At the ML-r²SCAN level, ScTi₁₀In₁₂Cu [P-3m1] shows a reflectance (650 nm) of 52.3 %.
According to ML-r²SCAN, Ba3Co4Zn [R-3m] has a reflectance (650 nm) of 47.5 %.